Predictions of a model fitted to DFT for known or invented materials (not calculations)

Calculations on tetragonal CaRh2P2 (I4/mmm) with ML-r²SCAN yield a transverse acoustic velocity of 3.46 km/s.

With ML-r²SCAN, we obtain for monoclinic CuPdF4 (P21/c) a transverse acoustic velocity of 1.85 km/s.